Estimated by a model fitted to DFT

I4/mmm Hf₃Te₂(001)/Pnnm CaCl₂(010) stack
functional: ML-r2SCAN+rVV10
remark: this method failed a lab check: work of separation
work of separation: 0.16 J/m²

P4/mmm NbRu(111)/P6̄2m SrAs(101̄0) stack
functional: ML-r2SCAN+rVV10
remark: this method failed a lab check: work of separation
work of separation: 2.37 J/m²

P6/mmm FeSn(0001)/P2₁/m Pt₆Si₅(001) stack
functional: ML-r2SCAN+rVV10
work of separation: 3.13 J/m²

Pm3̄m SrTl(100)/Fddd TiSi₂(111) stack
functional: ML-r2SCAN+rVV10
work of separation: 1.68 J/m²